Rough figures, taken from calculations and perturbed at random.

Based on approximate HSE06 hybrid DFT, the trap depth E_c − E_t (+/0) for a Ge atom occupying a Zr lattice site (Ge_Zr) in monoclinic zirconium oxide (P21/c) is estimated at 4.48 eV.
Approximate HSE06 hybrid DFT | the Ti–N complex (Ti_Hf–N_i) in monoclinic hafnium dioxide (remark: Ti_Hf–N_i can rearrange into a lower defect) | trap depth E_c − E_t (2+/+) | 3.92 eV
Approximate HSE06 hybrid DFT | Ta on Hf's site next to a vacancy of O in HfZrO4 (Pc, an ordered alloy) | trap depth E_c − E_t (3+/+) | 2.09 eV
If you need the trap depth E_c − E_t (+/0) for interstitial H (H_i) in rutile titania (P42/mnm) (remark: sensitive to the host's soft mode), approximate HSE06 hybrid DFT gives about 0.02 eV.
Method: approximate HSE06 hybrid DFT; property: trap depth E_c − E_t (3-/5-); structure: the P–vacancy complex (P_Si–V_Hf) in hafnium orthosilicate (HfSiO4) (I41/amd) (remark: P_Si–v_Hf(-5) may not be converged; P_Si–v_Hf can rearrange into a lower defect); value: about 0.4 eV.
With exchange and correlation described by approximate HSE06 hybrid DFT, the trap depth E_c − E_t (-/2-) for the Ge–Mg complex (Ge_Si–Mg_Si) in β-trisilicon tetranitride (remark: Ge_Si–Mg_Si(-2) is lower with its parts further apart) is about 3.90 eV.
According to approximate HSE06 hybrid DFT, the trap depth E_c − E_t (2+/+) for the La–Si complex (La_Hf–Si_Hf) in o-hafnium dioxide (Pca21) (remark: the host may rearrange around La_Hf–Si_Hf(+1); the host may rearrange around La_Hf–Si_Hf(+2)) equals 5.82 eV.
Evaluating the trap depth E_c − E_t (-/2-) for the vacancy–F complex (V_Ge–F_i) in diamond-cubic germanium with approximate HSE06 hybrid DFT gives about 0.80 eV.
In the case of the Y–Li complex (Y_Hf–Li_i) in monoclinic hafnium dioxide (P21/c) (remark: some electrons of Y_Hf–Li_i(-2) may be the host's own), the trap depth E_c − E_t (0/2-) from approximate HSE06 hybrid DFT is about -0.06 eV.
For the trap depth E_c − E_t (2+/+) of the Be–N complex (Be_Ga–N_O) in β-gallia (C2/m) (remark: Be_Ga–N_O(+2) has rearranged away from the named sites; the host may rearrange around Be_Ga–N_O(+2); Be_Ga–N_O(+1) is lower with its parts further apart), approximate HSE06 hybrid DFT yields 2.20 eV.
Going by approximate HSE06 hybrid DFT, the trap depth E_c − E_t (2+/+) for the Be–vacancy complex (Be_Al–V_N) in 2H-aluminium nitride should be about 3.7 eV.
Q: What is the approximate HSE06 hybrid DFT trap depth E_c − E_t (0/-) for Sn on Hf's site next to interstitial F in monoclinic HfO2 (P21/c) (remark: Sn_Hf–F_i can rearrange into a lower defect)? A: about 4.08 eV.
For the trap depth E_c − E_t (6+/4+) of a S atom occupying an O lattice site (S_O) in monoclinic hafnium dioxide (remark: the host may rearrange around S_O(+6); S_O(+6) may not be converged), approximate HSE06 hybrid DFT yields 4.87 eV.
Estimated trap depth E_c − E_t (+/2-) for the N–Sc complex (N_O–Sc_Zr) in monoclinic zirconium oxide (P21/c) (approximate HSE06 hybrid DFT): 2.81 eV.
